crystal & space group & system & functional & remark & result \\
\hline
tetragonal Nb$_{2}$FePt$_{9}$ & No. 107 & - & ML-DFT-r2SCAN & - & unscreened plasma frequency 2.70 eV \\
In$_{0.5625}$Ga$_{0.4375}$As$_{0.9375}$P$_{0.0625}$/AlGaSb (Al fraction 0.125) heterojunction, strained to In$_{0.6875}$Ga$_{0.3125}$As (001) & - & - & ML-HSE06 + SOC & this method failed a lab check & ΔE$_{v}$ (In$_{0.5625}$Ga$_{0.4375}$As$_{0.9375}$P$_{0.0625}$ relative to Al$_{0.125}$Ga$_{0.875}$Sb) -0.69 eV \\
rhombohedral ordered Hg$_{0.5}$Cd$_{0.5}$Te & No. 160 & Cd_Hg + Hg_Cd antisite pair, charge: 0 & ML-r²SCAN+rVV10 & - & antisite pair formation energy (nearby sites) 0.00 eV \\
amorphous Al0.9Zn0.1O1.45 on GaN & - & - & ML-r²SCAN with hybrid band edges & a learned potential made the glass; this method failed a lab check & ΔE$_{c}$ (Al$_{0.9}$Zn$_{0.1}$O$_{1.45}$ relative to GaN) 2.27 eV \\
β-Al$_{1.25}$In$_{0.5}$Ga$_{0.25}$O$_{3}$/β-(In$_{0.125}$Ga$_{0.875}$)$_{2}$O$_{3}$ heterojunction, strained to β-AlIn$_{0.25}$Ga$_{0.75}$O$_{3}$ (010) & - & - & an ML model of a dielectric-dependent hybrid + SOC & this method failed a lab check & ΔE$_{c}$ (β-In$_{0.25}$Ga$_{1.75}$O$_{3}$ relative to β-Al$_{1.25}$In$_{0.5}$Ga$_{0.25}$O$_{3}$) -0.63 eV \\
single-layer PbI$_{2}$ in contact with Ag (100) & - & - & ML-r²SCAN+rVV10 & - & work of adhesion W$_{adh}$ for rigid separation 0.40 J m⁻² \\
cubic nickel monogermanide(110) & No. 221 & - & ML-DFT-r2SCAN & - & specific surface energy 0.40 J m⁻² \\
tetragonal Ga$_{4}$SnSb$_{2}$Te & No. 121 & fluorine at an interstitial site (F$_{i}$) & an ML model of the study of a defect (r²SCAN+rVV10, against HSE06's band edges) & further charges may be stable & ΔE$_{f}$ of the defect at midgap under optimal growth conditions for its formation 1.16 eV \\
Be3CdCo4O8 & P-1 & (111) surface & an ML model of the study of adsorption in HSE06 (starting from r²SCAN's structures) & - & H adsorption energy (HSE06) -0.02 eV \\
cubic CsPaO$_{3}$ & No. 221 & - & ML-DFT-r2SCAN & - & conduction-band effective mass 12.3 m₀ \\
ZrAsN & Cmcm & neutral Zr vacancy, Zr-rich & ML-DFT-r2SCAN & - & formation energy 6.22 eV \\
a-Ge$_{0.23}$Sb$_{0.14}$Se$_{0.33}$S$_{0.3}$ & - & - & ML-r²SCAN+D3 & a learned potential made the glass & formation energy per atom (ΔE$_{f}$) -0.22 eV atom⁻¹ \\
Sc5Si3 on Si(001), with segregated As & - & - & ML-r²SCAN with HSE06 band edges & this method failed a lab check & electron injection barrier 0.18 eV \\
AlSn2NbO6 & R3 & (0001) surface & ML-DFT-r2SCAN & - & specific surface energy 0.03 J m⁻² \\
In$_{0.4375}$Ga$_{0.5625}$As$_{0.0625}$P$_{0.9375}$/InGaP (In fraction 0.6875) heterojunction, strained to GaAs (001) & - & - & ML-HSE06 + SOC & this method failed a lab check & ΔE$_{v}$ (In$_{0.4375}$Ga$_{0.5625}$As$_{0.0625}$P$_{0.9375}$ relative to In$_{0.6875}$Ga$_{0.3125}$P) -0.03 eV \\
orthorhombic Sc$_{2}$TiO$_{5}$(103) & No. 62 & - & ML-DFT-r2SCAN & - & specific surface energy 0.98 J m⁻² \\